ML estimates (not calculations)

Calculations on Ho4O4(AlO3)Cl in P21/c, monoclinic with ML-r²SCAN shifted to the HSE06 gap yield a real part of the complex refractive index at 589 nm of 1.9.
Calculations on C9H8Cl4O2S in P-1, triclinic with ML-r²SCAN+rVV10 shifted to the HSE06 gap yield a real part of the complex refractive index at 589 nm of 1.8.
With ML-r²SCAN+rVV10 shifted to the HSE06 gap, we obtain for K3Y3ZrSe8 in R-3m, rhombohedral a real part of the complex refractive index at 589 nm of 2.6.
Calculations on CsNH2SO3 in Pnma, orthorhombic with ML-r²SCAN shifted to the HSE06 gap yield a real part of the complex refractive index at 589 nm of 1.6.
Calculations on BiMgO3 in R3, rhombohedral with ML-r²SCAN shifted to the HSE06 gap yield a real part of the complex refractive index at 589 nm of 2.4.
Calculations on Cs2Ra2I11N in P-4b2, tetragonal with ML-r²SCAN+rVV10 shifted to the HSE06 gap yield a real part of the complex refractive index at 589 nm of 2.5.
Calculations on Sr7NiSn8O24 in P4mm with ML-r²SCAN shifted to the HSE06 gap yield a real part of the complex refractive index at 589 nm of 2.0.
With ML-r²SCAN shifted to the HSE06 gap, we obtain for In2HfSO8 in Cmmm, orthorhombic a real part of the complex refractive index at 589 nm of 2.0.
With ML-r²SCAN shifted to the HSE06 gap, we obtain for Cs8Pb7ZnO12 in R3, rhombohedral a real part of the complex refractive index at 589 nm of 2.2.
With ML-r²SCAN+rVV10 shifted to the HSE06 gap, we obtain for Na2SrMgBi2 in Pmc21, orthorhombic a real part of the complex refractive index at 589 nm of 4.1.
Calculations on C8H7BrFNO in Cc with ML-r²SCAN+rVV10 shifted to the HSE06 gap yield a real part of the complex refractive index at 589 nm of 1.8.
With ML-r²SCAN shifted to the HSE06 gap, we obtain for Li6O(PO4)Cl in F-43m, cubic a real part of the complex refractive index at 589 nm of 1.6.
With ML-r²SCAN+rVV10 shifted to the HSE06 gap, we obtain for K2(NO2)(NO3) in Cmmm, orthorhombic a real part of the complex refractive index at 589 nm of 1.6.
With ML-r²SCAN+U shifted to the HSE06 gap, we obtain for BaCo(SiO4)2 in C2/m, monoclinic a real part of the complex refractive index at 589 nm of 2.8.
With ML-r²SCAN shifted to the HSE06 gap, we obtain for RbAlTiO4 in Pna21 a real part of the complex refractive index at 589 nm of 1.7.
With ML-r²SCAN shifted to the HSE06 gap, we obtain for NaSnP in P63mc a real part of the complex refractive index at 589 nm of 3.7.
Calculations on Mg4ZnSe5 in I-4m2, tetragonal with ML-r²SCAN+rVV10 shifted to the HSE06 gap yield a real part of the complex refractive index at 589 nm of 2.2.
With ML-r²SCAN shifted to the HSE06 gap, we obtain for Li6CaZnAg2Hg2F24 in P3121, trigonal a real part of the complex refractive index at 589 nm of 1.9.
With ML-r²SCAN+rVV10 shifted to the HSE06 gap, we obtain for CsFeAs in P4/nmm, tetragonal a real part of the complex refractive index at 589 nm of 3.8.
With ML-r²SCAN shifted to the HSE06 gap, we obtain for YCrS3 in Pnma, orthorhombic a real part of the complex refractive index at 589 nm of 3.5.
Calculations on KLiReAtCl9 in Cm, monoclinic with ML-r²SCAN+rVV10 shifted to the HSE06 gap yield a real part of the complex refractive index at 589 nm of 2.2.
Calculations on C30H24Br2N8O2 in P-1, triclinic with ML-r²SCAN+rVV10 shifted to the HSE06 gap yield a real part of the complex refractive index at 589 nm of 1.9.
Calculations on BeGa10Ge4As4P2 in Pnma, orthorhombic with ML-r²SCAN+rVV10 shifted to the HSE06 gap yield a real part of the complex refractive index at 589 nm of 4.4.
With ML-r²SCAN shifted to the HSE06 gap, we obtain for Ag3PS3 in R3c, rhombohedral a real part of the complex refractive index at 589 nm of 2.9.